{"formula": "SrZr6Ta2N12", "sg": "Pcca", "xc": "ML-r2SCAN", "bulk modulus −V(∂P/∂V) [GPa]": 158}
{"formula": "GdAuO3", "sg": "Cmcm", "xc": "ML-r2SCAN", "bulk modulus −V(∂P/∂V) [GPa]": 139}